A fitted model's guesses for materials that may not exist

ML-r2SCAN+rVV10 with HSE06 band edges gives tetragonal Zr5Te4(100) on cubic SnTe(100) (remark: this method failed a lab check) an n-type Schottky barrier of 0.2 eV.

ML-r2SCAN+rVV10 with HSE06 band edges gives tetragonal TaP(001) on orthorhombic antiperovskite Ba3GeO(010) (remark: this method failed a lab check) an n-type Schottky barrier of 0.6 eV.

ML-r2SCAN+rVV10 with HSE06 band edges gives hexagonal PtSb(10-11) on cubic TlBr(110), fit 2 (remark: this method failed a lab check) an n-type Schottky barrier of 0.5 eV.

ML-r2SCAN+rVV10 with HSE06 band edges gives hexagonal VB2(10-12) on hexagonal Li3P(10-10), fit 3 (remark: this method failed a lab check) an n-type Schottky barrier of -0.2 eV.

ML-r2SCAN+rVV10 with HSE06 band edges predicts that cubic NbO(100) on cubic NaF(100) (remark: this method failed a lab check) has an n-type Schottky barrier of 1.5 eV.

ML-r2SCAN+rVV10 with HSE06 band edges gives orthorhombic V6Si5(011) on monoclinic Al2O3(100) (remark: this method failed a lab check) an n-type Schottky barrier of 2.1 eV.

ML-r2SCAN+rVV10 with HSE06 band edges gives hexagonal Ti2AlC(0001) on pyroxene-type BiGaO3(001) (remark: this method failed a lab check) an n-type Schottky barrier of 0.8 eV.

ML-r2SCAN+rVV10 with HSE06 band edges predicts that bcc V(100) on hexagonal AlN(11-20), fit 2 (remark: this method failed a lab check) has an n-type Schottky barrier of 2.3 eV.